Surrogate-model predictions

Compound; Symmetry; System; Functional; Remark; Result
wurtzite GaN; -; Ca on Ga's site next to Sc on Ga's site; ML-estimated HSE06; -; pair binding energy for a Fermi level at the conduction band's bottom 0 eV
HfO2; Pca21; +1 state of Fe_i, polar orthorhombic; surrogate r2SCAN; -; migration barrier 2.21 eV
silicon carbide; No. 216; vanadium–vacancy pair moving on the Si sublattice, 3C, -1 charge state; ML-estimated HSE06; -; migration barrier 4.92 eV
Hf0.5Zr0.5O2 in hafnia's polar orthorhombic form, with Hf and Zr in alternate (001) planes; -; Ga on Hf's site next to S on O's site; estimated HSE06; shallow levels aren't counted; +1/-1 ionization level above the VBM 2.34 eV